Surrogate-model predictions

At the ML-predicted DFT-HSE06 level, a defect pair of Sn substituting for Hf and a H interstitial defect (Sn_Hf–H_i) in monoclinic HfO2 (space group P2_1/c, No. 14) shows a binding energy for Sn_Hf^0 + H_i^1- ⇌ (Sn_Hf-H_i)^1- (positive if bound) of 0.41 eV.
At the surrogate DFT-HSE06 level, a defect pair of Be substituting for Si and Pt substituting for C (BeSi–PtC) in 4H-SiC shows a binding energy for neutral pair from neutral constituents (positive if bound) of 4.64 eV.